Estimated by a model fitted to DFT

[estimated r²SCAN+rVV10] Ta(100) on a RbLaSe₂(0001) substrate (remark: this method failed a lab check: work of separation): work of separation = 0.27 J/m²
[estimated r²SCAN+rVV10] Mo₃Si(110) on a Ba₂Nb₅O₉(001) substrate: work of separation = 2.48 J/m²
[estimated r²SCAN+rVV10] DyCl₃(001) on a BaS₃(100) substrate: work of separation = 0.3 J/m²
[estimated r²SCAN+rVV10] Fm-3m HfN(100) on Cmcm ZrSi2(021): work of separation = 2.18 J/m²